Learned estimates of DFT results for materials that may not exist (not simulated directly)

Ru solute in hcp Co at 550 K | ML-r2SCAN meta-GGA | free energy change per solute atom on segregation from the bulk to grain boundaries: -0.20 eV
Zr in Pt at 900 K | ML-r2SCAN meta-GGA | free energy change per solute atom on segregation from the bulk to grain boundaries: -0.14 eV
Cr in Mo at 650 K | ML-r2SCAN meta-GGA | free energy change per solute atom on segregation from the bulk to grain boundaries: -0.39 eV
O in the Au matrix (T = 850 K) | ML-r2SCAN meta-GGA | free energy change per solute atom on segregation from the bulk to grain boundaries: -0.34 eV
Rh in Co at 900 K | ML-r2SCAN meta-GGA | free energy change per solute atom on segregation from the bulk to grain boundaries: -0.22 eV
K in Ni at 600 K | ML-r2SCAN meta-GGA | free energy change per solute atom on segregation from the bulk to grain boundaries: -2.01 eV
Au in the Cu matrix (T = 400 K) | ML-r2SCAN meta-GGA | free energy change per solute atom on segregation from the bulk to grain boundaries: -0.34 eV
Zn in the Mo matrix (T = 550 K) | ML-r2SCAN meta-GGA | free energy change per solute atom on segregation from the bulk to grain boundaries: -0.56 eV
P in the Cu matrix (T = 650 K) | ML-r2SCAN meta-GGA | free energy change per solute atom on segregation from the bulk to grain boundaries: -0.85 eV
Sb in the W matrix (T = 450 K) | ML-r2SCAN meta-GGA | free energy change per solute atom on segregation from the bulk to grain boundaries: -1.84 eV
As in the Ru matrix (T = 750 K) | ML-r2SCAN meta-GGA | free energy change per solute atom on segregation from the bulk to grain boundaries: -0.94 eV
Si in the Ni matrix (T = 700 K) | ML-r2SCAN meta-GGA | free energy change per solute atom on segregation from the bulk to grain boundaries: -0.39 eV
S in Ta at 400 K | ML-r2SCAN meta-GGA | free energy change per solute atom on segregation from the bulk to grain boundaries: -2.29 eV
Tc in Pt at 900 K | ML-r2SCAN meta-GGA | free energy change per solute atom on segregation from the bulk to grain boundaries: 0.02 eV
Ca in the Cu matrix (T = 500 K) | ML-r2SCAN meta-GGA | free energy change per solute atom on segregation from the bulk to grain boundaries: -1.39 eV
Hg in the Cu matrix (T = 400 K) | ML-r2SCAN meta-GGA | free energy change per solute atom on segregation from the bulk to grain boundaries: -0.55 eV